Estimated by a model fitted to DFT

compound & functional & remark & work of separation [J/m²] \\
\hline
Pm-3m PdCu3(111) on Fm-3m NaI(100) & estimated r2SCAN+rVV10 & this method failed a lab check: work of separation & 0.7 \\
Fd-3m Ge(111) on P63/mmc GaS(0001) & estimated r2SCAN+rVV10 & - & 0.3 \\
Fe3O4 (110) [Fd-3m] on a Co2FeAl (110) [Fm-3m] substrate & estimated r2SCAN+rVV10 & - & 2.6 \\
Co2Si (001) [Pnma] on a LaGa2 (0001) [P6/mmm] substrate & estimated r2SCAN+rVV10 & - & 3.2 \\
Fm-3m Ca(110) on Fm-3m Ag(110) & estimated r2SCAN+rVV10 & - & 1.9 \\
I41/amd WB(112) on Pm-3m NbIr3(100) & estimated r2SCAN+rVV10 & - & 5.2 \\
MnPt (110) [P4/mmm] on a NdCd (110) [Pm-3m] substrate & estimated r2SCAN+rVV10 & - & 2.8 \\
V3Sb (110) [Pm-3n] on a Ba2ZnBi2 (010) [Ibam] substrate & estimated r2SCAN+rVV10 & this method failed a lab check: work of separation & 1.7 \\
CuAlO2 (01-12) [R-3m] on an AlP (110) [F-43m] substrate & estimated r2SCAN+rVV10 & - & 0.7 \\
NbC (100) [Fm-3m] on an Ag2BaSnS4 (001) [I222] substrate & estimated r2SCAN+rVV10 & this method failed a lab check: work of separation & 0.7 \\
ScNi2 (110) [Fd-3m] on a Tc (0001) [P6_3/mmc] substrate & estimated r2SCAN+rVV10 & - & 4.5 \\
InI (010) [Cmcm] on an InNbO4 (11-1) [P2/c] substrate & estimated r2SCAN+rVV10 & - & 0.5 \\
Fm-3m Cu(100) on R3c LiTaO3(11-20) & estimated r2SCAN+rVV10 & this method failed a lab check: work of separation & 1 \\
Ti-ended Ti5Si3 (10−11)/Ni (001) interface & estimated r2SCAN+rVV10 & this method has passed no lab check, and failed one on pairs that react & 4.5 \\
Pm-3m HfIr3(100) on I41md NbP(103) & estimated r2SCAN+rVV10 & - & 4.7 \\
NiSi (001) [Pnma] on a Co2Si (100) [Pnma] substrate & estimated r2SCAN+rVV10 & - & 4.3 \\